Learned estimates of DFT results:

Crystal  Method  Remark  Electron barrier [eV]
SnP3 on a SiGe(110) substrate  ML-r2SCAN with HSE06 band edges  this method failed a lab check  0.50
V3Pd on an AlGaN2(10-10) substrate  ML-r2SCAN with HSE06 band edges  this method failed a lab check  1.60